Machine-learning estimates, not calculations

[ML-estimated r²SCAN+rVV10] cubic Cu3Au (110) covered by TiSi2 (021) [Cmcm]: W_sep = 3.09 J m-2
[ML-estimated r²SCAN+rVV10] Fddd TiSi2(111) on Im-3m Nb(111): W_sep = 4.22 J m-2
[ML-estimated r²SCAN+rVV10] cubic C (100) covered by tetragonal YB4 (001) (remark: this method failed a lab check: work of separation): W_sep = 3.69 J m-2
[ML-estimated r²SCAN+rVV10] cubic TiW (110) [bcc (110)] covered by tetragonal Ta5Si3 (110): W_sep = 4.89 J m-2
[ML-estimated r²SCAN+rVV10] CsCl-type TlCl (110) covered by CsCl-type PrCd (111) (remark: this method failed a lab check: work of separation): W_sep = 1.18 J m-2
[ML-estimated r²SCAN+rVV10] cubic ScAl3 (100) covered by fcc Pt (110): W_sep = 5.55 J m-2
[ML-estimated r²SCAN+rVV10] rhombohedral NiS (11-20) covered by cubic ScAl3 (100): W_sep = 2.7 J m-2
[ML-estimated r²SCAN+rVV10] Im-3m Na(110) on Pm-3m KZnF3(110) (remark: this method failed a lab check: work of separation): W_sep = 0.84 J m-2
[ML-estimated r²SCAN+rVV10] Fm-3m ScSb(100) on I4/mmm In(101): W_sep = 0.84 J m-2
[ML-estimated r²SCAN+rVV10] orthorhombic ThS2 (011) covered by tetragonal Li2CN2 (101): W_sep = 0.75 J m-2
[ML-estimated r²SCAN+rVV10] P63/mmc Pt2B(0001) on P-3m1 MgCl2(0001) (remark: this method failed a lab check: work of separation): W_sep = 0.34 J m-2
[ML-estimated r²SCAN+rVV10] Pm-3m SrTl(111) on Fm-3m BaF2(111) (remark: this method failed a lab check: work of separation): W_sep = 0.5 J m-2